Estimates for ideal, clean interfaces

With ML-r²SCAN+rVV10, we obtain for tantalum nitride (10-10) [P-6m2]/yttrium hexaboride (110) a work of separation of 3 J/m².
With ML-r²SCAN+rVV10, we obtain for zinc oxide (11-20)/strontium molybdate (001) a work of separation of 1.2 J/m².
With ML-r²SCAN+rVV10, we obtain for silver(111)/YbIn(111) a work of separation of 2 J/m².
Calculations on Pm-3m KMgF3(100) on I-4 Cu2ZnGeTe4(001) with ML-r²SCAN+rVV10 yield a work of separation of 0.4 J/m².
Calculations on tantalum tetratelluride (100)/zirconium nitride (100) with ML-r²SCAN+rVV10 yield a work of separation of 1 J/m².
Calculations on PbTi<sub>3</sub>O<sub>7</sub>(001)/lithium fluoride (100) with ML-r²SCAN+rVV10 yield a work of separation of 0.6 J/m².
With ML-r²SCAN+rVV10, we obtain for tungsten diphosphide (010)/zinc germanium nitride (010) (remark: this method failed a lab check: work of separation) a work of separation of 1.6 J/m².
With ML-r²SCAN+rVV10, we obtain for hafnium(0001)/YZn(110) a work of separation of 2.9 J/m².
Calculations on PdGa(100)/platinum ditelluride (0001) with ML-r²SCAN+rVV10 yield a work of separation of 1 J/m².
Calculations on cubic cadmium selenide (100)/ruthenium diselenide (100) with ML-r²SCAN+rVV10 yield a work of separation of 1 J/m².
Calculations on chrome carbide (001)/zirconium(10-10) with ML-r²SCAN+rVV10 yield a work of separation of 4.3 J/m².
With ML-r²SCAN+rVV10, we obtain for gold(100)/silver indium telluride (001) (remark: this method failed a lab check: work of separation) a work of separation of 1.5 J/m².
With ML-r²SCAN+rVV10, we obtain for zirconium dodecaboride (100)/aluminum nitride (11-20) (remark: this method failed a lab check: work of separation) a work of separation of 3.6 J/m².
With ML-r²SCAN+rVV10, we obtain for P63mc GaN(10-10) on P-31m CaSb2O6(10-12) a work of separation of 1.8 J/m².
With ML-r²SCAN+rVV10, we obtain for P-3m1 Ta2C(0001) on Pnma GdScO3(110) (remark: this method failed a lab check: work of separation) a work of separation of 2.2 J/m².
Calculations on barium hexafluorogermanate (10-10)/silica(110) [I-42d] with ML-r²SCAN+rVV10 yield a work of separation of 1.1 J/m².
Calculations on SrSn(111)/TaNi<sub>3</sub>(001) with ML-r²SCAN+rVV10 yield a work of separation of 2.4 J/m².
With ML-r²SCAN+rVV10, we obtain for thorium monoselenide (100)/zirconium disilicide (001) a work of separation of 1.6 J/m².
Calculations on P21/m HfSe3(10-1) on P63/mmc BaAgSb(10-10) with ML-r²SCAN+rVV10 yield a work of separation of 0.9 J/m².
With ML-r²SCAN+rVV10, we obtain for osmium(10-11)/ditellurium pentoxide (001) (remark: this method failed a lab check: work of separation) a work of separation of 1.7 J/m².
Calculations on vanadium(110) on top of niobium nitride (110) with ML-r²SCAN+rVV10 (remark: this method has passed no lab check, and failed one on pairs that react) yield a work of separation of 4.7 J/m².
Calculations on tetragonal yttrium disilicide (001)/Y<sub>3</sub>Ge<sub>5</sub>(001) with ML-r²SCAN+rVV10 yield a work of separation of 2.3 J/m².
Calculations on Pd<sub>2</sub>B(010)/copper germanide (100) with ML-r²SCAN+rVV10 yield a work of separation of 2.5 J/m².
With ML-r²SCAN+rVV10, we obtain for zirconium trialuminide (001)/potassium(100) a work of separation of 0.9 J/m².
With ML-r²SCAN+rVV10, we obtain for nickel nitride (0001)/NbRh<sub>3</sub>(111) a work of separation of 5.1 J/m².
With ML-r²SCAN+rVV10, we obtain for lanthanum(001) on top of MgB-terminated magnesium diboride (10−14) (remark: this method has passed no lab check, and failed one on pairs that react) a work of separation of 2.4 J/m².
Calculations on PrMg(110)/tin dioxide (110) with ML-r²SCAN+rVV10 (remark: this method failed a lab check: work of separation) yield a work of separation of 3.7 J/m².
Calculations on Pm-3m TmMg(100) on I4/mcm Ta2B(101) with ML-r²SCAN+rVV10 yield a work of separation of 3.5 J/m².
Calculations on nickel disilicide (111)/barium oxide (100) with ML-r²SCAN+rVV10 (remark: this method failed a lab check: work of separation) yield a work of separation of 1.1 J/m².
With ML-r²SCAN+rVV10, we obtain for P-62m TaN(10-10) on Pm-3m K3OI(110) (remark: this method failed a lab check: work of separation) a work of separation of 0.6 J/m².
Calculations on Im-3m W(111) on R-3m NiCl2(0001) with ML-r²SCAN+rVV10 (remark: this method failed a lab check: work of separation) yield a work of separation of 0.5 J/m².
Calculations on Fm-3m PbF2(110) on Pnma SrZrO3(001) with ML-r²SCAN+rVV10 yield a work of separation of 1.4 J/m².